# Learned estimates of DFT results for real and hypothetical materials (not simulated directly)

Calculations on Ba$_2$Ca$_2$Zn$_2$Ga$_2$O$_6$SeS [P2$_1$/m, monoclinic] with ML-HSE06+D3 yield a predicted energy band gap of 2.81 eV.

Calculations on Fe2SiGe4S6 [R-3] with ML-hybrid DFT (HSE06) yield a predicted energy band gap of 1.78 eV.

Calculations on CoZn$_4$In$_7$Sn$_4$As$_{16}$ [I$\bar{4}$, tetragonal] with ML-hybrid DFT (HSE06) yield a predicted energy band gap of 0.12 eV.

Calculations on K$_2$SeCl$_4$ [I4/mmm, tetragonal] with ML-hybrid DFT (HSE06) yield a predicted energy band gap of 3.32 eV.

With ML-hybrid DFT (HSE06), we obtain for Na2AcTcN4 [Pmn21] a predicted energy band gap of 2.89 eV.

With ML-hybrid DFT (HSE06), we obtain for Na2SeI6 [P21/c] a predicted energy band gap of 2.05 eV.

Calculations on LiGeN [P63mc] with ML-hybrid DFT (HSE06) yield a predicted energy band gap of 2.75 eV.

With ML-hybrid DFT (HSE06), we obtain for Zr3MoN6 [Pnma] a predicted energy band gap of 1.90 eV.